Calculated results with some random noise added

θ-Al2O3 (C2/m), interstitial H
functional: approximate HSE
(+1/−1) CTL above the VBM: 3.99 eV